| Formula | Functional | Remark | Schottky barrier Φn [eV] |
|---|---|---|---|
| As2Te3(100) with a Ti(0001) overlayer | ML-r2SCAN+rVV10 with HSE06 band edges | this method failed a lab check | 0.22 |
| Fm-3m YB12(100) on F-43m GaSb(110) | ML-r2SCAN+rVV10 with HSE06 band edges | this method failed a lab check | 0.47 |
| Pm-3m LaZn(110) on F-43m InAs(110) | ML-r2SCAN+rVV10 with HSE06 band edges | this method failed a lab check | -0.49 |
| InSb(111)A with a LaB6(111) overlayer | ML-r2SCAN+rVV10 with HSE06 band edges | this method failed a lab check | -0.04 |
| AlSb(110) with a K(110) overlayer | ML-r2SCAN+rVV10 with HSE06 band edges | this method failed a lab check | 0.78 |
| HfSiO4(110) with a MoP(10-10) overlayer | ML-r2SCAN+rVV10 with HSE06 band edges | this method failed a lab check | 2.85 |
| Pm-3m Ba3SnO(110) on Pm-3m BaZrO3(100) | ML-r2SCAN+rVV10 with HSE06 band edges | this method failed a lab check | 0.37 |
| Fm-3m Au(100) on Pnma LaYO3(100) | ML-r2SCAN+rVV10 with HSE06 band edges | this method failed a lab check | 3.76 |
| Cu3PSe4(110) with a CoSn2(101) overlayer | ML-r2SCAN+rVV10 with HSE06 band edges | this method failed a lab check | 0.51 |
| CaZn2P2(0001) with an YSb(100) overlayer | ML-r2SCAN+rVV10 with HSE06 band edges | this method failed a lab check | 1.05 |
| Na2S(110) with a ScPt(111) overlayer | ML-r2SCAN+rVV10 with HSE06 band edges | this method failed a lab check | 0.68 |
| P4/mmm TiAlN2(001) [rock salt (100)] on P-4m2 AlGaAs2(112) [zincblende (110)] | ML-r2SCAN+rVV10 with HSE06 band edges | this method failed a lab check | 0.98 |
| polar orthorhombic ZrO2(100) with a Co2FeAl(111) overlayer | ML-r2SCAN+rVV10 with HSE06 band edges | this method failed a lab check | 1.39 |
| BiOF(001) with a CaAg(001) overlayer | ML-r2SCAN+rVV10 with HSE06 band edges | this method failed a lab check | 0.34 |
| t-ZrO2(101) with a LaNi2(110) overlayer | ML-r2SCAN+rVV10 with HSE06 band edges | this method failed a lab check | 1.30 |
| P21/c MoO2(10-1) on Fm-3m SrO(100) | ML-r2SCAN+rVV10 with HSE06 band edges | this method failed a lab check | 4.01 |
| Pm-3m AuZn(110) on Fm-3m SnF3(110) | ML-r2SCAN+rVV10 with HSE06 band edges | this method failed a lab check | 1.23 |
| Fd-3m YNi2(100) on R-3 ZnPdF6(0001) | ML-r2SCAN+rVV10 with HSE06 band edges | this method failed a lab check | 0.45 |
| MgAl2O4(100) with a hexagonal Co(0001) overlayer, coincidence cell 2 | ML-r2SCAN+rVV10 with HSE06 band edges | this method failed a lab check | 3.15 |
| Dy2O3(110) with a ScAl3(100) overlayer | ML-r2SCAN+rVV10 with HSE06 band edges | this method failed a lab check; 4f levels left out | 1.19 |
| Pm-3m TmTl(111) on P-3m1 Sm2O2S(01-11) | ML-r2SCAN+rVV10 with HSE06 band edges | this method failed a lab check; 4f levels left out | 0.56 |
| GeAsSe(001) with a Be(0001) overlayer | ML-r2SCAN+rVV10 with HSE06 band edges | this method failed a lab check | 1.12 |
| triclinic HfZrO4(001) [baddeleyite (001)] with a Pt(111) overlayer | ML-r2SCAN+rVV10 with HSE06 band edges | this method failed a lab check | 2.22 |
| Fm-3m Rh(111) on 4H SiC(10-10), fit 3 | ML-r2SCAN+rVV10 with HSE06 band edges | this method failed a lab check | 1.89 |
| Sr2Ta2O7(010) with a FePt(101) overlayer | ML-r2SCAN+rVV10 with HSE06 band edges | this method failed a lab check | 0.14 |
| K2S(111) with a NiSi2(111) overlayer | ML-r2SCAN+rVV10 with HSE06 band edges | this method failed a lab check | 1.95 |
| ZnIn2Se4(100) with a CuS2(110) overlayer, coincidence cell 2 | ML-r2SCAN+rVV10 with HSE06 band edges | this method failed a lab check | 0.64 |
| InGaP2(100) [zincblende (110)] with an YP(100) overlayer | ML-r2SCAN+rVV10 with HSE06 band edges | this method failed a lab check | 1.07 |
| PbSb2O6(10-11) with a NiS(11-20) overlayer | ML-r2SCAN+rVV10 with HSE06 band edges | this method failed a lab check | 1.32 |
| P-3m1 TiSe2(0001) on P42/nmc Zn3P2(001) | ML-r2SCAN+rVV10 with HSE06 band edges | this method failed a lab check | 1.14 |
| CsICl2(11-20) with a TmMg(100) overlayer | ML-r2SCAN+rVV10 with HSE06 band edges | this method failed a lab check; 4f levels left out | 1.16 |
| Te(10-10) with a NbAs(001) overlayer | ML-r2SCAN+rVV10 with HSE06 band edges | this method failed a lab check | 0.35 |